Estimates, from a fitted model

Each compound, then its ML-estimated volume per atom [Å³]
Cl11CrTa3Tl: 24
Ag3As6C6FeK: 23
SrLiB2PO7: 10.7
F4La2S: 16.2
H6O10P2Sn: 10.1
CF3I3Si: 29
C7Cl2Cs2F3: 19.6
Cl2H5N7O2Sb: 13.0
P21 InSi8BrH6O2: 17.5
Ba3IrKO6: 17.1
Y3InCoSe7: 24
P6_3/mmc Br9Gd2Rb3: 35
Be2F5K: 13.1
CaCoF6: 13.0
B4Bi2MnO10: 11.2
AgPr2ScO6: 13.3